# Predictions of a model fitted to DFT for real and hypothetical materials

With ML-r2SCANh, we obtain for monoclinic AcIO₅ (C2/c, monoclinic) an ε∞ of 3.46.
Calculations on triclinic Zn₃GeS₃O₈ (P-1, triclinic) with ML-HSE06, on the structure from r2SCAN yield an ion-clamped dielectric constant from the HSE06 hybrid functional of 3.18.
Calculations on Ba3Mn3Cr2P2O16 (C2/c) with ML-DFT-HSE06 yield an ε∞ of 3.77.
With ML-DFT-r2SCAN, we obtain for SrHgSe2 (P3m1) an ε∞ (r2SCAN) of 7.39.
Calculations on monoclinic RaGeO₃ (C2/c, monoclinic) with ML-DFT-HSE06 yield an ε∞ of 2.87.
With ML-DFT-r2SCAN, we obtain for CaSc2O4 (Pnma) an ε∞ (r2SCAN) of 4.20.
Calculations on AgMnAsO4 (Pnma) with ML-DFT-HSE06 yield an ε∞ of 3.58.
Calculations on orthorhombic Mg₃Pb₂S₇ (Cmc2₁, orthorhombic) with ML-r2SCANh yield an ε∞ of 7.59.
With ML-DFT-r2SCAN, we obtain for Cu2HgTiSe4 (I-42m) an ε∞ (r2SCAN) of 12.7.
Calculations on monoclinic C₂H₆CsF₂Ga (C2/c, monoclinic) with ML-r2SCAN and r2SCAN+rVV10 yield an ε∞ of 2.29.
Calculations on tetragonal barium orthotitanate (I4/mmm, tetragonal) with ML-r2SCANh yield an ε∞ of 4.55.
Calculations on cubic Cs₂KRuF₆ (Fm-3m, cubic) with ML-DFT-r2SCAN yield an ε∞ of 2.45.
Calculations on triclinic MgHgSb₄S₉ (P-1, triclinic) with ML-r2SCAN and r2SCAN+rVV10 yield an ε∞ of 8.8.
With ML-DFT-HSE06, we obtain for TiSi3Ni4O12 (P3m1) an ε∞ of 3.60.
With ML-HSE06+D3, we obtain for cubic Sc₃In₅Se₁₂ (Ia-3d, cubic) an ε∞ of 8.5.
Calculations on rhombohedral BaSrTeS (R3m, rhombohedral) with ML-r2SCAN and r2SCAN+rVV10 yield an ε∞ of 4.99.